Y4GaN3 in P63/mmc
functional: ML-r2SCAN
bulk resistivity at room temperature: 39.0 μΩ·cm

Rb7P3HCl4 in P1
functional: ML-PBEsol
shear modulus of elasticity: 6.0 GPa

SrMg3Rh2 in P6/mmm
functional: ML-r2SCAN
formation energy: -0.32 eV atom⁻¹

K6ICl5 in C2/m
functional: ML-r2SCAN+rVV10
effective mass of electrons: 0.43 m_e

P4/nmm AgLaOS(001) on P63/mmc BN(0001)
functional: ML-r2SCAN+rVV10 with HSE06 band edges
valence-band edge of AgLaOS above that of BN: 2.64 eV

Pu12InGa3P20 in P-1
functional: ML-HSE06
estimated bandgap: 0.00 eV

V2IrPd3 in P3m1
functional: ML-r2SCAN
plasma frequency: 3.39 eV

Sc2Ni2Ir in P4/mbm
functional: ML-r2SCAN
average linear thermal expansion coefficient at room temperature: 10.2 ppm/°C

WN2H2 in Cmm2, (201) face
functional: ML-r2SCAN+rVV10
valence band maximum below the vacuum level: 3.82 eV

LaYO3(100) with a Pt2Si(100) overlayer
functional: ML-r2SCAN+rVV10
remark: this method failed a lab check
interfacial work of separation: 1.65 J/m^2

ordered Ba2Zr0.5Ti2.5O8 in P1
functional: ML-r2SCAN
bulk modulus B: 125 GPa

YAlS in Cmcm, neutral vacancy on the aluminum sublattice, Al-rich chemical potentials
functional: ML-r2SCAN+rVV10
formation energy: 1.13 eV